Estimates, from a fitted model

Table. ML-estimated heat of formation [eV/at.].
Mg₈MnS₅Se₅ | -1.5
Zn₀.₂₈Co₂.₇₂O₄ (zinc cobalt oxide) | -1.4
Yb-Gd-Ti compound Yb₂GdTi | -0.03
Co0.5025Ba0.1675S2 | -0.62
Zn-W compound Zn₄W | 0.08
Ni₆PdO₈ (nickel palladium oxide) | -1.2
C₃Cl₂₆NiW₆ | -0.8
Li₃ScF₆ (lithium scandium fluoride) | -3.6
Cl₂HRb | -1.5
CuH₆O₇Se | -1.0
GdO3Rh [Pnma] | -2.4
BeAs₂ (beryllium arsenide) [C2/c] | -0.25
CaCuGe₂O₉Pb₃ | -1.7
BrClPb | -1.1
OPt₃ | -0.11
CdH₂Se₂ | -0.28
AlCLi₂NaO₅ | -2.5
Eu₀.₉₅Sr₀.₀₅O₀.₉₆ (europium strontium oxide) | -3.1
LuSe3Rh | -1.2
InCl₃ (indium chloride) | -1.4
CeBrS | -2.4
Yb-Bi compound Yb₃Bi | -0.63
Mg-Pt compound Mg₇Pt₃ | -0.62
Tm₀.₉₆Te₀.₉₄Se₀.₀₆ | -1.6